Estimated by a model fitted to DFT

We ran surrogate r²SCAN+rVV10 on Fm-3m LaTe(100) on Pm-3m TmTl(100) and found that its W_sep is 1.41 J/m².
When Pmn21 AgCu2PS4(010) on Cmc21 K2Se3(110) is calculated with surrogate r²SCAN+rVV10, the W_sep is 0.51 J/m².
When δ-NbN(100) deposited on CsHgF₃(110) is calculated with surrogate r²SCAN+rVV10 (remark: this method failed a lab check: work of separation), the W_sep is 2.3 J/m².
When Sr(111) in contact with Nb₂C(01−12) (anti-CdI2 type) is calculated with surrogate r²SCAN+rVV10 (remark: this method has passed no lab check, and failed one on pairs that react), the W_sep is 1.79 J/m².